Surrogate-model predictions

ML-r2SCAN gives substitutional Nb on the Si sublattice diffusing with a Si vacancy carrying total charge -1 in SiC (4H) an energy barrier for diffusion (excluding formation) of 4.44 eV.
ML-r2SCAN predicts that interstitial Pt diffusion in LiTaO3 (R3c) (rhombohedral, charge +4) has a long-range migration barrier of 3.25 eV.
ML-predicted r2SCAN gives the 0 state of Fe_Zr bound to a nearest-neighbour Zr vacancy in monoclinic ZrO2 an energy barrier for diffusion (excluding formation) of 3.35 eV.
ML-estimated r2SCAN gives diffusing Cr interstitials [+1] in rutile GeO2 a diffusion barrier of 0.52 eV.
ML-predicted r2SCAN predicts that Ta in interstitial configuration with charge +5 in fluorite CaF2 has a hopping barrier for long-range diffusion of 3.51 eV.
surrogate r2SCAN meta-GGA predicts that interstitial vanadium diffusion in ordered crystalline InGaZnO4 (P2/m) (q = +5) has a migration barrier of 1.65 eV.
estimated HSE06 predicts that vacancy-mediated As_Te (V_Te partner) in charge state +1 in ZnTe (zinc-blende) has a diffusion barrier of 1.58 eV.
ML-estimated r2SCAN predicts that As_O with a neighbouring V_O [+1] in La2O3 (hexagonal) has a long-range migration barrier of 1.91 eV.